Machine-learning estimates, not calculations

surrogate r²SCAN+rVV10 gives Fm-3m SrS(100) on I41/a CaWO4(001) a work of separation of 0.44 J/m².

surrogate r²SCAN+rVV10 gives the hexagonal Ti5Si3(10-10)/CaCu5-type YCo5(10-10) interface a work of separation of 4.91 J/m².

surrogate r²SCAN+rVV10 gives the cubic Fe4N(111)/fcc Cu(111) interface a work of separation of 3.61 J/m².

surrogate r²SCAN+rVV10 gives the orthorhombic CaSO4(010)/wurtz-stannite AgCd2GaS4(100) interface a work of separation of 0.54 J/m².

surrogate r²SCAN+rVV10 predicts that Pnnm Pd2B(010) on F-43m GaAs(110) (remark: this method failed a lab check: work of separation) has a work of separation of 1.49 J/m².

surrogate r²SCAN+rVV10 gives the tetragonal ZrH2(101)/kagome CoSn(10-10) interface a work of separation of 2.3 J/m².

surrogate r²SCAN+rVV10 predicts that the cubic HfW2(100)/orthorhombic Cr3C2(001) interface has a work of separation of 5.5 J/m².

surrogate r²SCAN+rVV10 gives the cubic Mo3Si(110)/cubic MgRh2O4(110) interface (remark: this method failed a lab check: work of separation) a work of separation of 4.28 J/m².

surrogate r²SCAN+rVV10 predicts that the cubic CaO(100)/tetragonal CdAs2(100) interface has a work of separation of 0.55 J/m².

surrogate r²SCAN+rVV10 gives the Ca(001)–SrO-terminated SrTiO3(001) (cubic perovskite type) interface (remark: this method failed a lab check: a work of adhesion's change between two substrates) a work of separation of 0.64 J/m².

surrogate r²SCAN+rVV10 gives the C40 TaGe2(10-10)/hexagonal Co(10-10) interface a work of separation of 3.44 J/m².

surrogate r²SCAN+rVV10 predicts that the chalcopyrite MgGeAs2(001)/monoclinic Li3TaO4(001) interface has a work of separation of 0.67 J/m².